Within ML-r2SCAN+rVV10 with HSE06 band edges, cubic CuI(110) covered by Cu$_{15}$Si$_4$(110) (remark: this method failed a lab check) is found to have a φ$_{Bn}$ of 1.73 eV.
CsN$_3$(100) covered by SrHg(100) was studied in ML-r2SCAN+rVV10 with HSE06 band edges (remark: this method failed a lab check), where its φ$_{Bn}$ equals 1.11 eV.
Within ML-r2SCAN+rVV10 with HSE06 band edges, Sr$_4$As$_2$O(101) covered by TaSb$_2$(20$\bar{1}$), coincidence cell 3 (remark: this method failed a lab check) is found to have a φ$_{Bn}$ of 1.02 eV.
Within ML-r2SCAN+rVV10 with HSE06 band edges, MnPS$_3$(001) covered by Ni$_2$In$_3$(10$\bar{1}$0) (remark: this method failed a lab check) is found to have a φ$_{Bn}$ of 0.71 eV.
Within ML-r2SCAN+rVV10 with HSE06 band edges, HfS$_2$(0001) covered by PtIn$_2$(111) (remark: this method failed a lab check) is found to have a φ$_{Bn}$ of 0.26 eV.
Within ML-r2SCAN+rVV10 with HSE06 band edges, Fd-3m TiW(110) [bcc (110)] on R-3 ZnPdF6(0001) (remark: this method failed a lab check) is found to have a φ$_{Bn}$ of 0.58 eV.
P63/mmc C(0001) on Pnma Sb2S3(101), fit 2 was studied in ML-r2SCAN+rVV10 with HSE06 band edges (remark: this method failed a lab check), where its φ$_{Bn}$ equals 0.25 eV.
Within ML-r2SCAN+rVV10 with HSE06 band edges, Cu$_2$HgSiS$_4$(110) covered by TbZn(110) (remark: this method failed a lab check; 4f levels left out) is found to have a φ$_{Bn}$ of 0.39 eV.
Within ML-r2SCAN+rVV10 with HSE06 band edges, MgO(100) covered by β-Co(100) (remark: this method failed a lab check) is found to have a φ$_{Bn}$ of 3.18 eV.
ZrSiO$_4$(110) covered by CoSi(111) was studied in ML-r2SCAN+rVV10 with HSE06 band edges (remark: this method failed a lab check), where its φ$_{Bn}$ equals 1.81 eV.
Within ML-r2SCAN+rVV10 with HSE06 band edges, NaInSe$_2$(10$\bar{1}$4) covered by ZrB$_2$(10$\bar{1}$1) (remark: this method failed a lab check) is found to have a φ$_{Bn}$ of 0.01 eV.
LiF(100) covered by V$_2$B$_3$(010) was studied in ML-r2SCAN+rVV10 with HSE06 band edges (remark: this method failed a lab check), where its φ$_{Bn}$ equals 4.26 eV.
P21/c MoO2(100) on Fm-3m SrS(100) was studied in ML-r2SCAN+rVV10 with HSE06 band edges (remark: this method failed a lab check), where its φ$_{Bn}$ equals 1.89 eV.
Fm-3m Cu(100) on Cmce P(010) was studied in ML-r2SCAN+rVV10 with HSE06 band edges (remark: this method failed a lab check), where its φ$_{Bn}$ equals 0.27 eV.
Within ML-r2SCAN+rVV10 with HSE06 band edges, B(10$\bar{1}$1) covered by NbRu(101) (remark: this method failed a lab check) is found to have a φ$_{Bn}$ of 1.42 eV.
GaSe(0001) (P6$_3$/mmc) covered by BaAg$_5$(0001) was studied in ML-r2SCAN+rVV10 with HSE06 band edges (remark: this method failed a lab check), where its φ$_{Bn}$ equals 0.23 eV.